## a-Te<sub>44</sub>Ge<sub>43</sub>Se<sub>13</sub>
ML-r2SCAN with HSE06's shift results
remark: a learned potential made the glass; this method failed a lab check
predicted Tauc gap: 0.47 eV

## Bi<sub>2</sub>Te<sub>3</sub> (space group R-3m, No. 166), interchange of one Bi atom and one Te atom, charge: 0
ML-r2SCAN+rVV10 results
energy to exchange two nearby atoms: 1.26 eV

## gunningite (ZnSO<sub>4</sub>·H<sub>2</sub>O), at a temperature of 300 K
ML-r²SCAN results
isotopically pure lattice thermal conductivity: 2.22 W/(m K)

## TcFeH<sub>6</sub> (space group P-31c, No. 163)
ML-r2SCAN+U+rVV10 results
mean electron mass: 1.76 electron masses

## Mo<sub>2</sub>InCuO<sub>8</sub> (space group C2/m, No. 12)
ML-HSE results
electronic permittivity: 5.49

## SbBa<sub>3</sub>O<sub>3</sub> (space group P1, No. 1)
ML-r²SCAN results
predicted band gap: 0.88 eV

## Im-3m Cr(100)/Cmc2<sub>1</sub> BaZnF<sub>4</sub>(010) junction
ML-r2SCAN+rVV10 results
remark: this method failed a lab check
work of separation: 0.68 J/m²

## C2/m Al<sub>2</sub>O<sub>3</sub>(100)/P-3m1 CaMg<sub>2</sub>As<sub>2</sub>(0001) junction
ML-r2SCAN+rVV10 results
remark: this method failed a lab check
work of separation: 0.64 J/m²

## Ge/MgS<sub>0.875</sub>Se<sub>0.0625</sub>Te<sub>0.0625</sub> heterojunction on a (110) Ge substrate
ML-HSE06+SOC results
remark: this method failed a lab check
hole barrier from the first layer into the second: 2.40 eV

## amorphous Ta50La30Zr20 oxide
ML-r²SCAN results
remark: a learned potential made the glass
static dielectric constant: 21.3

## Au<sub>4</sub>Ca<sub>2</sub>PGe<sub>3</sub> (space group P-4m2, No. 115)
ML-r²SCAN results
shear modulus: 18.5 GPa

## stack of two NiRhTe<sub>3</sub> monolayers
ML-r2SCAN+rVV10 results
remark: this method failed a lab check
work of separation: 0.705 J/m²

## AgTaHf (113) (space group P4/nmm, No. 129)
an ML model of the study of adsorption in HSE06 (starting from r2SCAN's structures) results
adsorption energy of HCOO by HSE06: -3.60 eV

## GeAu<sub>2</sub>F<sub>8</sub> (space group P2<sub>1</sub>/c, No. 14)
ML-r²SCAN results
predicted band gap: 1.96 eV

## P6/mmm CoSn(10-10) on I41/amd HfSiO4(110)
ML-r2SCAN+rVV10 results
remark: this method failed a lab check
work of separation: 0.84 J/m²

## a-SiO<sub>2</sub>/a-HfO<sub>2</sub> (oxide layer: 50% Sm + 50% Mg)
ML-r²SCAN results
remark: a learned potential made the glass; this method failed a lab check; the HfO2 is largely crystalline
threshold shift: -0.439 V